Estimates, from a fitted model

Table. ML-estimated thermal conductivity [W/(m K)].
RbCrS2, 2.3
HoSbSe2O, 1.5
titanium niobium antimonide TiNbSb, 10
Bi₂Br₆Cs₃F₃, 0.24
rubidium platinum fluoride Rb₄Pt₃F₁₄, 1.4
AgO₁₂Se₂Ta₃, 1.6
TiVP, 20
Ba₃Cr₃Ge₂NbO₁₄, 1.7
magnesium tin phosphide MgSnP₂, 7.8
Mn₀.₈Cu₀.₂CO₃, 4.1
gadolinium aluminum oxide Gd₃AlO₆, 3.1
NiSb₇Ta₅, 4.2
CoEu₂Ge₂O₁₄S₂, 3.6
BaBePt, 6.9
dysprosium holmium zinc sulfide Dy₀.₀₈Ho₁.₉₂ZnS₄, 2.5
NaPrSiO4 (Pna21), 1.7
SiZn₂ (Fm-3m), 12
Ga₂P₄SiZn, 23
Ge₂.₇₅Si₀.₂₅N₃.₇₁Pt₀.₂₂, 13
thallium magnesium antimonide TlMgSb, 1.7
ErMo2BiO9, 1.5
Yb3Mn3Cr2P11, 2.9
EuMgGe, 2.5
zinc vanadium oxide ZnVO₂, 6.4